Neural-network predictions for real and hypothetical materials (not simulated directly)

Compound; Symmetry; Case; Theory; Activation energy for migration [eV]
Ba2CdSb2; Ibam; vacancy-mediated Cd self-diffusion, ion charge: 2, path: the easiest; ML-HSE06 on a learned potential's paths; 1.3
FeB2; P6/mmm; B migration by the interstitial mechanism, path: the easiest; ML-r²SCAN on a learned potential's paths; 0.7
In4As3; Pnnm; As migration by the interstitial mechanism, path: the easiest; ML-r²SCAN+rVV10 on a learned potential's paths; 0.7
ZnCa3Ti4O12; I4mm; vacancy-mediated O self-diffusion, ion charge: -2, path: the easiest; ML-HSE06 on a learned potential's paths; 0.6